Properties predicted by machine learning:

The Al_Zn–Zn_Al double antisite in orthorhombic ZnAlON in Pmc21, No. 26 (charge: 0) was studied in ML-r2SCAN meta-GGA, where its antisite pair formation energy (nearby sites) equals 0.83 eV. Mg on Lu's site in LuTaO4 in P2/c was studied in ML-DD-RSH-CAM (remark: further charges may be stable), where its trap level Et − Ev (0/−) equals 1.53 eV. Within ML-r²SCAN+D3, Ga11Ti10Sb38Se41 glass (remark: a learned potential made the glass) is found to have a formation energy of -0.35 eV/atom. Within an ML model of the study of a defect (r²SCAN, against HSE06's band edges), Si(i) in orthorhombic Ca2Ga2O5 in Pnma, No. 62 (remark: further charges may be stable) is found to have a formation energy of the defect with the Fermi level at mid-gap, under growth conditions that favour it of 3.05 eV. tetragonal SrFeF4 in I4/mcm, No. 140 was studied in ML-r²SCAN+U (remark: without LO-TO splitting), where its ω_max(Γ) equals 465 cm-1. Within ML-GW (G0W0@r²SCAN), Be2SeO in I-42d is found to have a predicted E_gap of 5.31 eV. Within ML-r²SCAN+rVV10, amorphous La77Mo23 oxide (remark: a learned potential made the glass) is found to have a density of 6.15 g cm⁻³. Os(0001) deposited on ZrO2(−111) (baddeleyite structure) was studied in ML-r²SCAN+rVV10 with HSE06 band edges, where its n-type Schottky barrier equals 1.95 eV. Within ML-r²SCAN+rVV10, the (010) monoclinic Pb8Sn7PrTe16 surface in Cm, No. 8 is found to have an electron work function of 4.26 eV. Within ML-GGA-PBEsol, tetragonal TiPd5Al2 in I4/mmm, No. 139 is found to have an elastic shear modulus of 72 GPa. Within ML-r²SCAN+rVV10, triclinic C16H28MnN10O10 in P-1, No. 2 is found to have a hole effective mass mh* of 26.1 m0. C on O's site in Tl2Ti4O9 in R3c was studied in ML-r²SCAN with HSE06 band edges (remark: further charges may be stable), where its trap level Et − Ev (0/−) equals 1.59 eV. Within ML-HSE06 hybrid DFT, O(i) in monoclinic AlIn6Bi3O15 in P21, No. 4 (remark: further charges may be stable) is found to have a trap level Et − Ev (0/−) of 1.49 eV. amorphous Si51Mg44B5 oxide was studied in ML-r²SCAN+rVV10 (remark: a learned potential made the glass), where its formation energy equals -2.96 eV/atom. Within ML-r2SCAN meta-GGA, tetragonal Fe2Co4ZnGa in P4/mmm, No. 123 is found to have a bulk modulus of 189 GPa. Within ML-r2SCAN meta-GGA, monoclinic Al2TlBPb2S8 in Cc, No. 9 is found to have an electron effective mass of 1.12 m0. hexagonal Sr2Ca4Mn3 in P6222, No. 180 was studied in ML-r2SCAN meta-GGA, where its formation energy per atom equals 0.15 eV/atom. amorphous Se47Y35Al18 oxynitride with 24% N was studied in ML-r2SCAN meta-GGA (remark: a learned potential made the glass), where its formation energy equals -2.26 eV/atom. 48.9SiO2·42.4ZnO·8.7Ta2O5 glass was studied in ML-r²SCAN with HSE06's shift (remark: a learned potential made the glass; this method failed a lab check), where its predicted Tauc gap equals 4.93 eV. Within ML-r2SCAN meta-GGA, the interface between crystalline RhZn and amorphous Al2O3 (remark: a learned potential made the glass) is found to have an unrelaxed interfacial separation energy per unit area of 1.10 J m⁻². Co2Nb4S13 in C2/m was studied in ML-r²SCAN+rVV10, where its formation energy per atom equals -0.89 eV/atom. Within ML-r2SCAN meta-GGA, hexagonal HfFeGa in P63/mmc, No. 194 is found to have a formation energy per atom of -0.30 eV/atom. monoclinic Pd8Co2Ga in P2/m, No. 10 was studied in ML-r2SCAN meta-GGA, where its ρ(300 K) equals 12.6 μΩ cm. Within ML-r2SCAN meta-GGA, the (11-20) rhombohedral KPaO3 surface in R-3c, No. 167 is found to have an ionization potential (IP) of 5.80 eV. the (01-1) triclinic AlV3FeO9 surface in P-1, No. 2 was studied in ML-r²SCAN+rVV10, where its γ_surf equals 1.04 J m⁻². the (11-2) monoclinic Ba3Mg2Bi4 surface in C2/m, No. 12 was studied in ML-r²SCAN+rVV10, where its electron work function equals 3.65 eV. the GaSb–GaAs1−xSbx (x = 0.25) heterointerface, coherently strained to (110)-oriented CdSe was studied in ML-HSE06+SOC (remark: this method failed a lab check), where its CBO (GaAs0.75Sb0.25 − GaSb) equals -0.82 eV. Hg0.0625Mg0.9375Se/GaAs0.625Sb0.375 on InP(001) was studied in ML-HSE06+SOC (remark: this method failed a lab check), where its VBO (Hg0.0625Mg0.9375Se − GaAs0.625Sb0.375) equals -1.95 eV. Within ML-r2SCAN meta-GGA, Nb2MoRu in P4/mmm is found to have an elastic shear modulus of 100 GPa. Sn on Ge's site in Sr2Ge in Pnma was studied in ML-DD-RSH-CAM (remark: further charges may be stable), where its trap level Et − Ev (+/0) equals 0.04 eV. Within ML-r2SCAN meta-GGA, the interface between AlTa and amorphous HfO2 (remark: a learned potential made the glass) is found to have an unrelaxed interfacial separation energy per unit area of 2.23 J m⁻². 88.6SiO2·8.1Al2O3·3.2TiO2 glass was studied in an ML model of a learned potential, where its density equals 2.22 g cm⁻³.